formula	space group	method	estimated E_g [eV]
NaLiY2O4	C2/m	ML-HSE06	5.7
EuSr3Br8	R-3m, No. 166	ML-HSE06	3.2
Ga2MgTeSe4O2	Pm, No. 6	ML-HSE06	1.6
CdZn8MnSe10	I-4, No. 82	ML-HSE06	2.2